# Neural-network predictions for real and hypothetical materials (not first-principles results)

Calculations on ordered Rb0.875Na0.125Ge (Pa-3, cubic) with ML-r²SCAN yield a mean electron mass of 0.83 electron masses.
Calculations on the (10-14) CrLa2Cl surface (R-3m, rhombohedral) with ML-r²SCAN yield an adsorption energy of O by r2SCAN of -2.91 eV.
Calculations on amorphous Si68Ti21Y11 oxide with ML-r²SCAN+rVV10 (remark: a learned potential made the glass) yield a formation energy of -3.13 eV/atom.
Calculations on AuPtRhBa6 (P-31c, trigonal) with ML-r²SCAN yield a bulk modulus of 18.3 GPa.
With ML-r²SCAN+rVV10, we obtain for cubic gallium phosphide (100) deposited on tetragonal magnesium fluoride (100) (remark: this method failed a lab check) a work of separation of 0.46 J/m².
Calculations on a neutral selenium vacancy in Ba8As3PSe2 (P6_3mc, hexagonal) (Se-rich limit) with ML-r²SCAN yield a defect formation energy of 4.88 eV.
With ML-r²SCAN+rVV10 with HSE06 band edges, we obtain for Al on Li's site in Fr2LiAlAs2 (Cmce) (in the growth that favours it most) (remark: further charges may be stable) a formation energy with Fermi level in mid gap of 0.86 eV.
With ML-r²SCAN+rVV10, we obtain for Rb6SbTe5O11F7 (P1, triclinic) an energy of formation of -1.95 eV per atom.
With ML-r²SCAN+rVV10, we obtain for Ti-terminated 211 MAX-type Ti2AlN(0001) covered by gold(111) (remark: this method failed a lab check) a work of separation of 4.45 J/m².
Calculations on Hf3Ba/amorphous alumina with ML-r²SCAN (remark: a learned potential made the glass; this method failed a lab check) yield an effective work function of 3.24 eV.
With ML-r²SCAN, we obtain for Pt6Ca2Ge (Fm-3m, cubic) a resistivity at 300 K of 16.1 μΩ cm.
Calculations on MoNbC (P3m1, trigonal) with ML-r²SCAN yield a shear modulus of 138 GPa.
With ML-r²SCAN with HSE06 band edges, we obtain for a zinc vacancy in Zn2GeSe3 (P-42_1m, tetragonal) (growth conditions giving the lowest defect formation energy) (remark: further charges may be stable) a formation energy with Fermi level in mid gap of 0.11 eV.
Calculations on SiO2/HfO2 (amorphous, oxide dipole layer with Ca/Sc = 75/25) with ML-r²SCAN (remark: a learned potential made the glass; this method failed a lab check; the HfO2 is largely crystalline) yield a threshold shift of -0.694 V.
With ML-r²SCAN with hybrid band edges, we obtain for 4H-SiC covered by amorphous Y0.9Nb0.1O1.6 (remark: a learned potential made the glass; this method failed a lab check) an electron barrier of -0.11 eV.
Calculations on amorphous Si0.69Al0.17La0.14O1.845 with ML-r²SCAN (remark: a learned potential made the glass) yield a predicted gap with tail states of 4.40 eV.
With ML-HSE06 on a learned potential's paths, we obtain for migration of the sulfur vacancy in Cd4OS3 (P-43m, cubic) (ion charge: -2, path: the easiest) a migration barrier of 1.09 eV.
Calculations on Al2SrS4 (Cccm, orthorhombic) with ML-r²SCAN (remark: without LO-TO splitting) yield a top optical phonon of 523 cm⁻¹.
Calculations on Cmc21 Ca3Ti2O7(100) on R-3m KNdTe2(10-14) with ML-r²SCAN+rVV10 with HSE06 band edges (remark: 4f levels left out) yield a valence offset (film less substrate) of -2.63 eV.
Calculations on the (11-1) surface of Rb2RaSiO4 (C2/m) with ML-DFT-LDA yield a surface energy of 0.47 J/m².
With ML-r²SCAN, we obtain for amorphous SiO2/HfO2 with an oxide layer of 75% Zr and 25% Li (remark: a learned potential made the glass; this method failed a lab check; the HfO2 is largely crystalline) a threshold shift of -0.362 V.
With ML-r²SCAN+rVV10 with HSE06 band edges, we obtain for R-3c Al6Ge5(10-11) on Ia-3 AgSbF6(110) a valence offset (film less substrate) of 2.83 eV.
Calculations on Cr2FeCu3Se6 (C2/m, monoclinic) with ML-r²SCAN yield an energy of formation of -0.46 eV per atom.
With ML-r²SCAN, we obtain for a neutral platinum vacancy in Pt2PdB (Cmcm, orthorhombic) (Pt-rich limit) a defect formation energy of 1.36 eV.